NbMoNi amorphous alloy (atomic ratio Nb:Mo:Ni = 51:37:12) | ML-r²SCAN (remark: a learned potential made the glass) | density: 8.96 g/cm³
amorphous Hf52Ti38Al10 oxide | ML-r2SCAN+rVV10 (remark: a learned potential made the glass) | density: 6.96 g/cm³
a-Si34.1Ca2.6O48.8N14.6 | ML-r2SCAN+rVV10 (remark: a learned potential made the glass) | density: 2.50 g/cm³
amorphous Ge49Te5Se46 | ML-r2SCAN+rVV10 (remark: a learned potential made the glass) | density: 4.84 g/cm³
FeCoWP amorphous alloy (atomic ratio Fe:Co:W:P = 81:12:2:5) | ML-r²SCAN (remark: a learned potential made the glass) | density: 7.96 g/cm³
a-Sn16.1Al14.7Si5O64.2 | ML-r2SCAN+rVV10 (remark: a learned potential made the glass) | density: 4.83 g/cm³
a-Al17.7Zr8.5Si7.4La3.3O63.2 | ML-r2SCAN+rVV10 (remark: a learned potential made the glass) | density: 3.92 g/cm³
a-Si24.5P5.9La2.3O67.3 | ML-r2SCAN+rVV10 (remark: a learned potential made the glass) | density: 2.57 g/cm³
a-Ti14.6Al8.6Nb8.3Ta1.7O66.9 | ML-r2SCAN+rVV10 (remark: a learned potential made the glass) | density: 4.23 g/cm³
a-Si21.9Al7.1B4.9Ti1.4O64.7 | ML-r2SCAN+rVV10 (remark: a learned potential made the glass) | density: 2.31 g/cm³
a-Ti23.6Sc11.6O64.7 | ML-r2SCAN+rVV10 (remark: a learned potential made the glass) | density: 3.92 g/cm³
amorphous Hf46Si46Na8 oxide | ML-r2SCAN+rVV10 (remark: a learned potential made the glass) | density: 5.49 g/cm³
a-GeTeS (atomic ratio Ge:Te:S = 42:21:37) | ML-r2SCAN+rVV10 (remark: a learned potential made the glass) | density: 4.12 g/cm³
a-Hf22Ti6.5Al5.8O65.7 | ML-r2SCAN+rVV10 (remark: a learned potential made the glass) | density: 7.68 g/cm³
MoNi amorphous alloy (atomic ratio Mo:Ni = 79:21) | ML-r²SCAN (remark: a learned potential made the glass) | density: 9.88 g/cm³
a-Hf24Si14.7O29.4N31.9 | ML-r2SCAN+rVV10 (remark: a learned potential made the glass) | density: 7.54 g/cm³